Learned estimates of DFT results for materials that may not exist:

- amorphous Sn56Zn33In11 oxide: ML-r2SCAN+rVV10 (remark: a learned potential made the glass) density 6.4 g/cc
- yavapaiite (potassium iron(III) sulfate): ML-r2SCAN+U and HSE06 high-frequency relative permittivity 2.7
- tetragonal Ag3Al4GeY2 in No. 115: ML-DFT-r2SCAN Drude plasma frequency 4.4 eV
- orthorhombic MnNp2Se6Tl2 in No. 43, at 300 K: ML-r2SCAN+rVV10 k_L (no isotope scattering) 0.6 W/m-K